{"formula": "MgBe₃₂Zn₇Se₂₈S₁₂", "sg": "P2", "xc": "ML-HSE06", "predicted bandgap energy [eV]": 3.7}
{"formula": "AlGe2N3", "sg": "P4222", "xc": "ML-DD-RSH-CAM with spin-orbit coupling", "predicted bandgap energy [eV]": 3.4}
{"formula": "LiSn(NH₂)₃", "sg": "P2₁/c", "xc": "ML-HSE06", "predicted bandgap energy [eV]": 3.8}
{"formula": "CaAl₂C₂", "sg": "P3̄m1", "xc": "ML-HSE06", "predicted bandgap energy [eV]": 1.7}